orthorhombic MgSnAsP (I2_12_12_1) | ML-r²SCAN | lattice contribution to the static dielectric constant: 2.45
tetragonal MnCoAsF (P4/nmm) | ML-r2SCAN+rVV10 | mean atomic volume: 13.4 A^3/atom